Estimates, from a fitted model

compound | ML-estimated melting point [K]
Na8CeO6 | 1287
Tl2Sn(InSe3)2 (P-3) | 869
Cs3Ba2NdMg3F16 | 1172
Tl4GeTe3 | 783
Ce4SiGe3 | 1718
SnHI (Pnma) | 404
MgZn | 830
Hf3Ga | 1981
Fe3NiB6 (Cmcm, no. 63) | 1692
Si2Rh | 1582
LaIn2 | 1544
Nb2CoCl12 | 572
Ta1.03Se1.4S0.6 | 1534
Gd2Cu (I4/mmm) | 1026
CuAu2Se3Br | 749
Pr2SnIr2Se9 | 1373
Ta0.95W0.05Se2 | 1653
SiSe3 | 658
OsGe2 | 1553
Ho26Co8In9 | 1191
La2Bi | 1898
Sr4TiSi2O10 | 1892
AlMo2 | 2140
Ba4ZnGe2S4O21 | 1257
La0.99Pr0.01I3 | 1048
O3RhSc | 1946
Pt1.5Ni0.5Ca | 1799
InCl3 | 681
Rb1.5Na0.5S | 1013
Se2Ca | 1358
Cu2CoGeSe4 | 1002
TmMn4In8 | 1119